Estimates, from a fitted model

Columns: ML-estimated rigidity modulus [GPa]; ML-estimated hardness [GPa]; ML-estimated linear thermal expansion coefficient [ppm/°C]; ML-estimated coefficient of thermal conductivity [W/(cm K)]; ML-estimated melting point T_m [kelvin]
B2Se3 (boron selenide) is 12 3.0 17.3 0.09 762
Eu2MnSb2 is 24 2.5 15.4 0.016 1439
Sc3In2 is 37 3.2 14.0 0.032 1635
VHo0.5Ir0.5 is 51 5.6 9.4 0.14 1836
Tl2Ga0.01Sn0.99Se3 is 10 0.67 15.9 0.0038 799
Ca2Ni3 is 33 3.7 16.2 0.32 1145
Cr2PTaO8 is 90 13 5.1 0.044 1967
Ni3Ge7 is 52 5.8 14.9 0.34 958
Hf2ZrSb4Rh4 is 60 7.0 8.6 0.030 1820
Ta0.5737Nb0.1913B2 is 220 29 6.0 0.47 3073
Re2O5F4 is 12 2.0 32.4 0.017 417
Al0.3Ga0.7 is 30 3.0 19.3 0.63 442
Ca6GaAgSn3S14 is 21 2.7 13.4 0.009 1262
Cs2Ba3SrPd4F18 is 17 2.6 18.1 0.011 1110
Ba0.42Ni4Sb9.4Sn2.6 is 41 4.5 13.5 0.13 1034
Ho2Zr2O7 is 90 13 8.8 0.019 2556
TaCo is 90 12 8.1 0.21 2042
VSiRh is 110 8 8.9 0.10 1966
P1.99As0.01O5 is 30 5.2 17.7 0.047 821
K3CdF5 is 16 0.77 24.6 0.023 1112
InCrF6 [R-3] is 29 3.8 22.2 0.037 1250
CoW3 is 130 13 7.3 0.17 2390
LiCaF3 is 44 1.6 25.4 0.038 1180
LiCu3 is 37 2.2 20.5 1.9 1084
NbY2 is 25 1.2 9.4 0.13 1645
Si4Ru is 90 10 8.2 0.10 1500
AlAsPbO6 is 80 9 5.7 0.08 1292
Ti2.97H0.03Ga1.1C1.8 is 120 5.8 9.1 0.31 2209
GaCuP2S6 is 17 3.1 13.4 0.023 884
Sn0.75Rh0.25 is 44 3.7 13.5 0.11 1136
SnBMo is 100 8 8.2 0.21 1741
YbFe3B2 is 90 11 11.0 0.13 1777